Machine-learning estimates, not calculations

ML-r2SCAN+rVV10 predicts that Pd₃B(110) on a ThSe(100) substrate has an interfacial work of separation of 2.52 J/m2.
ML-r2SCAN+rVV10 gives Ir(100) on a MgGeAs₂(110) substrate (remark: this method failed a lab check: work of separation) an interfacial work of separation of 3.84 J/m2.
ML-r2SCAN+rVV10 predicts that Al-terminated 312 MAX-structured Ti₃AlC₂(0001) covered by Na(110) (remark: this method has passed no lab check, and failed one on pairs that react) has an interfacial work of separation of 1.04 J/m2.
ML-r2SCAN+rVV10 gives monazite-structured LaPO₄(010) covered by Au(111) (remark: this method failed a lab check: a work of adhesion's change between two substrates) an interfacial work of separation of 0.53 J/m2.